{"formula": "Mg2ZnNi15Se24", "sg": "P3m1", "xc": "ML-r2SCAN meta-GGA", "remark": "without LO-TO splitting", "top optical phonon [cm-1]": 305}
{"formula": "As₄Ca₃O₉", "sg": "Cmm2, No. 35", "xc": "ML-r²SCAN+rVV10", "remark": "without LO-TO splitting", "top optical phonon [cm-1]": 847}
{"formula": "Nd₂O₁₂Sc₂Ti₃", "sg": "Pnma, No. 62", "xc": "ML-r2SCAN meta-GGA", "remark": "without LO-TO splitting", "top optical phonon [cm-1]": 823}
{"formula": "H₄PbPd₈", "sg": "I4/mmm, No. 139", "xc": "ML-r2SCAN meta-GGA", "remark": "without LO-TO splitting", "top optical phonon [cm-1]": 927}
{"formula": "MnSr₂Te₃", "sg": "Pnma, No. 62", "xc": "ML-r²SCAN+rVV10", "remark": "without LO-TO splitting", "top optical phonon [cm-1]": 200}
{"formula": "CaGa2", "sg": "P63/mmc", "xc": "ML-r2SCAN meta-GGA", "remark": "without LO-TO splitting", "top optical phonon [cm-1]": 240}
{"formula": "Ni2Sn3O8", "sg": "C2/m", "xc": "ML-r²SCAN+U", "remark": "without LO-TO splitting", "top optical phonon [cm-1]": 668}
{"formula": "Li3CuSe4O12", "sg": "P1", "xc": "ML-r2SCAN meta-GGA", "remark": "without LO-TO splitting", "top optical phonon [cm-1]": 891}
{"formula": "AlLiMg₂S₅", "sg": "Pnma, No. 62", "xc": "ML-r2SCAN meta-GGA", "remark": "without LO-TO splitting", "top optical phonon [cm-1]": 517}
{"formula": "neodymium diantimonide", "sg": "P2₁/c, No. 14", "xc": "ML-r²SCAN+rVV10", "remark": "without LO-TO splitting", "top optical phonon [cm-1]": 172}
{"formula": "Se₂TeZn₃", "sg": "Cc, No. 9", "xc": "ML-r²SCANh", "remark": "without LO-TO splitting", "top optical phonon [cm-1]": 220}
{"formula": "Mn₂PtSe₈Ti", "sg": "P3̄m1, No. 164", "xc": "ML-r²SCAN+rVV10", "remark": "without LO-TO splitting", "top optical phonon [cm-1]": 298}